Estimates from a network trained on simulations for materials that may not exist (not simulated directly)

ML-r²SCAN run on orthorhombic Hf21Sc11Mo2C32 (No. 65), (201) slab finished: work function = 3.94 eV